Machine-learning estimates for possibly hypothetical materials (not calculations)

ML-r2SCAN run on ReMgAcO₆ (P312, trigonal) finished: high-frequency dielectric constant ε_∞ (r2SCAN) = 4.50
ML-r2SCAN run on InWFe₂(112) surface (I4mm, tetragonal) finished: γ_surf = 1.73 J/m^2
ML-r2SCAN with HSE06 band edges run on BaMo4O8(PO4)2 (I-42m), C on O's site (remark: further charges may be stable) finished: ε(0/-1) − E_v = 2.28 eV
ML-r2SCAN run on K16Pr2In22Co3Si5 (Pm) finished: bulk resistivity at room temperature = 136 μΩ-cm
ML-r2SCAN+rVV10 run on Si₂H₂Li₄O₃ (P2₁/c, monoclinic) finished: effective hole mass = 1.48 mₑ
ML-HSE06 + spin-orbit coupling run on junction between In₀.₆₈₇₅Al₀.₃₁₂₅As₀.₆₈₇₅Sb₀.₃₁₂₅ and InAs₁₋ₓPₓ (x = 0.375) on a (110) GaSb substrate (remark: this method failed a lab check) finished: VBM of In₀.₆₈₇₅Al₀.₃₁₂₅As₀.₆₈₇₅Sb₀.₃₁₂₅ relative to InAs₀.₆₂₅P₀.₃₇₅ = 0.25 eV
an ML model of a dielectric-dependent hybrid + spin-orbit coupling run on junction between β-Ga₂O₃ and β-(AlₓGa₁₋ₓ)₂O₃ (x = 0.625) on a (010) β-Al₁.₅In₀.₂₅Ga₀.₂₅O₃ substrate (remark: this method failed a lab check) finished: VBM of β-Ga₂O₃ relative to β-Al₁.₂₅Ga₀.₇₅O₃ = 0.08 eV
ML-r2SCAN+rVV10 run on AgCu₃P₈(102̄) surface (P1, triclinic) finished: γ_surf = 0.89 J/m^2
an ML model of a dielectric-dependent hybrid + spin-orbit coupling run on junction between Ca₀.₅Pb₀.₅Zr₀.₂₅Hf₀.₇₅O₃ and CaSnO₃ on a (001) BiAl₀.₇₅Sc₀.₂₅O₃ substrate (remark: this method failed a lab check) finished: VBM of Ca₀.₅Pb₀.₅Zr₀.₂₅Hf₀.₇₅O₃ relative to CaSnO₃ = 2.04 eV
ML-DD-RSH-CAM run on Pb₂Lu₂Ca₂O₇ (C2/m, monoclinic), missing O atom (remark: further charges may be stable) finished: ε(+1/0) − E_v = 2.77 eV
ML-r2SCAN run on Rb2Ti6O13 (C2/m), (11-2) surface finished: valence band maximum below the vacuum level = 6.36 eV
ML-r2SCAN+rVV10 run on CaIn2Se4 (Cccm) finished: estimated band-gap energy = 2.05 eV
ML-r2SCAN run on manganous ferrite(311) surface (Fd3̄m, cubic) finished: valence band maximum below the vacuum level = 4.84 eV
ML-r2SCAN with HSE06 band edges run on dibarium germanate (Pna2₁, orthorhombic), Ba-site K, at the allowed chemical potentials that minimize its formation energy (remark: further charges may be stable) finished: formation energy (E_F = E_g/2) = -0.66 eV
an ML model of a dielectric-dependent hybrid + spin-orbit coupling run on junction between BiScO₃ and SrHfO₃ on a (001) BaZr₀.₅Sn₀.₅O₃ substrate (remark: this method failed a lab check) finished: CBM of SrHfO₃ relative to BiScO₃ = 1.89 eV
ML-r2SCAN run on Cu₂Gd₂O₂TeSe (P4mm, tetragonal) finished: average electron effective mass = 0.54 mₑ
ML-r2SCAN run on Y2FeB4Ir3Pt (Fmmm) finished: heat of formation = -0.76 eV per atom
ML-r2SCAN run on Au₂Rh₃Ca₈ (Pnnm, orthorhombic) finished: bulk modulus = 41.6 GPa
ML-r2SCAN+rVV10 run on ML MoTe₂/NbN(100) interface finished: unrelaxed interfacial cleavage energy = 1.15 J/m^2
ML-r2SCAN+rVV10 run on AlIrBaSr (R3m, rhombohedral) finished: heat of formation = -0.40 eV per atom
ML-r2SCAN with HSE06 band edges run on RhScAg₂O₄ (P3̄m1, trigonal), Ag-on-Rh antisite (remark: further charges may be stable) finished: ε(+1/0) − E_v = 0.53 eV
ML-r2SCAN run on Mn₃Co₃Si₂SnRh₃ (P1, triclinic) finished: heat of formation = -0.46 eV per atom
ML-r2SCAN with HSE06 band edges run on Be₅Au/InGaP₂(110) (remark: this method failed a lab check) finished: electron injection barrier = 0.80 eV
an ML model of a dielectric-dependent hybrid + spin-orbit coupling run on junction between Ba₀.₅Sr₀.₅Zr₀.₅Ti₀.₅O₃ and LaScO₃ on a (001) YLuO₃ substrate (remark: this method failed a lab check) finished: VBM of Ba₀.₅Sr₀.₅Zr₀.₅Ti₀.₅O₃ relative to LaScO₃ = -0.08 eV
ML-r2SCAN+rVV10 run on C20H20Br4O8 (P2), (110) surface finished: valence band maximum below the vacuum level = 6.01 eV
ML-r2SCAN+rVV10 run on TiTc(111) on top of Cs₂SnCl₆(111) (remark: this method failed a lab check) finished: work of separation W_sep = 1.43 J/m^2
ML-HSE06 run on Cr3IrO6 (Ia-3) finished: heat of formation = -1.88 eV per atom
ML-r2SCAN run on In₃Y₃C(111) surface (Fd3̄m, cubic) finished: energy of hydrogen adsorption with the regularized-restored SCAN (r²SCAN) functional = -1.06 eV
ML-r2SCAN run on Nb3Mo3SnGe (R3), (21-31) surface finished: γ_surf = 2.48 J/m^2
ML-r2SCAN+rVV10 run on lead monosulfide (Fm3̄m, cubic), Pb_S–S_Pb double antisite, charge: 0 finished: ΔE for site exchange of a nearby atom pair = 4.72 eV
ML-HSE06 + spin-orbit coupling run on junction between InAs₁₋ₓPₓ (x = 0.4375) and InSb on a (001) Al₀.₆₂₅Ga₀.₃₇₅As substrate (remark: this method failed a lab check) finished: CBM of InSb relative to InAs₀.₅₆₂₅P₀.₄₃₇₅ = 0.08 eV
ML-r2SCAN+rVV10 run on SnAlNaP₂ (R3m, rhombohedral) finished: heat of formation = -0.49 eV per atom